Task: estimate the ML-RPBE result for the (100) surface plane of cubic Ti3GaC in Pm-3m, cubic.
Answer: adsorption energy of O by RPBE -2.71 eV

Task: estimate the ML-r2SCAN+rVV10 result for monoclinic Rb2TaRuF11 in Cm, monoclinic.
Answer: estimated band gap 0.92 eV

Task: estimate the ML-r²SCAN result for tetragonal Na3Y3Mo4Se2O24 in I-4, tetragonal.
Answer: static dielectric constant 12.9

Task: estimate the ML-r²SCAN result for monoclinic BiYGeO5 in C2/c, monoclinic.
Answer: hole mass 1.45 m_e

Task: estimate the ML-r2SCAN+rVV10 with HSE06 band edges result for rhombohedral CaCO3(0001) covered by tetragonal TiAl3(112) (remark: this method failed a lab check).
Answer: electron barrier 2.86 eV

Q: What does ML-r²SCAN give for tetragonal V3Sn2 in P4/mbm, tetragonal?
A: The plasma frequency is 1.70 eV.

Q: What does ML-r²SCAN give for the (131) surface of ScMg2Sn3 in Cmmm?
A: The work function is 3.96 eV.

Q: What does an ML model of the study of a defect (r2SCAN, against HSE06's band edges) give for the As_Ge defect in monoclinic Ba5Ge2N6 in C2/c, monoclinic (remark: further charges may be stable)?
A: The defect's formation energy in mid-gap, under the growth that favours it is 1.15 eV.

Q: What does ML-r²SCAN give for Bi3Ti on an amorphous Al2O3 substrate (remark: a learned potential made the glass; this method failed a lab check)?
A: The effective work function is 4.23 eV.

Task: estimate the ML-r2SCAN+rVV10 result for trigonal PrIrI in P-3m1, trigonal (remark: 4f levels left out).
Answer: estimated band gap 0.00 eV

Q: What does ML-r²SCAN give for Sr18V6Zn6Cr26Rh3 in P21/c?
A: The formation energy is 0.06 eV per atom.

Task: estimate the ML-r2SCAN+U result for tetragonal Ca8ZnCo3Si8O28 in P-4, tetragonal.
Answer: bulk modulus 99 GPa

Q: What does ML-r2SCAN+rVV10 with HSE06 band edges give for the cubic SrO(100)/tetragonal Ga2Te5(101) interface, coincidence cell 2?
A: The valence offset (film less substrate) is -1.37 eV.

Q: What does ML-r2SCAN+rVV10 with HSE06 band edges give for the hexagonal CuI(11-20)/zircon-type CaCrO4(101) interface?
A: The valence offset (film less substrate) is 2.67 eV.

Task: estimate the ML-r2SCAN+rVV10 result for the (100) surface plane of orthorhombic Rb4Te3P4S9 in Pmmn, orthorhombic.
Answer: surface energy 0.23 J/m²

Task: estimate the ML-r2SCAN+U+rVV10 result for orthorhombic Po2O5 in Pmmn, orthorhombic.
Answer: electron effective mass 0.63 electron masses

Q: What does an ML model of a dielectric-dependent hybrid + SOC give for the CaHfO3/KTa0.5Sb0.5O3 heterojunction (substrate: SrSn0.5Ti0.5O3(001)) (remark: this method failed a lab check)?
A: The electron barrier from the first layer into the second is -1.78 eV.

Q: What does ML-r²SCAN give for the V_Ag^{0} defect in monoclinic AgZn13 in C2/m, monoclinic (μ_Ag at the Ag-rich limit)?
A: The formation energy is 0.38 eV.

Q: What does ML-r2SCAN+rVV10 give for amorphous In57Sn26Si17 oxide (remark: a learned potential made the glass)?
A: The formation energy is -1.99 eV/atom.

Task: estimate the ML-r²SCAN result for Zn57Ir43 metallic glass (remark: a learned potential made the glass).
Answer: formation energy -0.07 eV/atom

Q: What does ML-r²SCAN give for Cd3Ta on an amorphous HfO2 substrate, with 7 O/nm² at the interface (remark: a learned potential made the glass; this method failed a lab check)?
A: The effective work function is 4.55 eV.

Task: estimate the ML-r²SCAN result for monoclinic Zn6InNi4Sn2 in P2/m, monoclinic.
Answer: estimated band gap 0.00 eV

Q: What does ML-HSE give for the Fe_Mo defect in tetragonal Al2MoO6 in P42/mnm, tetragonal (remark: further charges may be stable)?
A: The transition level above valence band (0/-1) is 0.18 eV.

Task: estimate the ML-r2SCAN+rVV10 result for the (021) surface of Sn3SeTe2 in Cc.
Answer: surface energy 0.34 J/m²